compound & space group & case & method & remark & result \\
\hline
Sc₅Mg₂Hf & I4/mmm & - & ML-r2SCAN & - & energy of formation 0.03 eV per atom \\
In₀.₅₆₂₅Ga₀.₄₃₇₅P–AlAs₀.₈₁₂₅Sb₀.₁₈₇₅ heterointerface on a (110) Ge₀.₈₇₅Sn₀.₁₂₅ substrate & - & - & ML-HSE06 + SOC & this method failed a lab check & hole barrier from the first layer into the second -0.18 eV \\
Al0.375Ga0.625As/In0.5Ga0.5P on GaP(001) & - & - & ML-HSE06 + SOC & this method failed a lab check & hole barrier from the first layer into the second 0.30 eV \\
YSc(BO3)2 & R-3 & - & ML-r2SCAN & - & shear modulus 71 GPa \\
non-crystalline Zr-Ge-In-O (cation ratio Zr:Ge:In = 46:43:11) & - & - & ML-r2SCAN with HSE06's shift & a learned potential made the glass; this method failed a lab check & predicted Tauc gap 4.84 eV \\
MgNi₃O₄ & I4/mmm & - & ML-r2SCAN+U & - & energy of formation -1.70 eV per atom \\
Pd₄Au₅Al(100) surface & P-1 & - & ML-r2SCAN & - & adsorption energy of CO by r2SCAN -1.24 eV \\
PbHfO₃–BaSn₀.₅Ge₀.₅O₃ heterointerface on a (001) LaInO₃ substrate & - & - & an ML model of a dielectric-dependent hybrid + SOC & this method failed a lab check & electron barrier from the first layer into the second -2.55 eV \\
Mo₅Hg₄P₄ & I4/m & - & ML-r2SCAN & - & plasma frequency 2.77 eV \\
BiIn₇V₈O₂₈ & C2 & - & ML-r2SCAN & - & energy of formation -2.21 eV per atom \\
LiMoAsS & Pm & - & ML-r2SCAN+rVV10 & - & hole mass 0.76 m_e \\
BaMgBiF & P4/nmm & Pb on Bi's site & ML-r2SCAN+rVV10 with HSE06 band edges & further charges may be stable & transition level above valence band (0/-1) 0.37 eV \\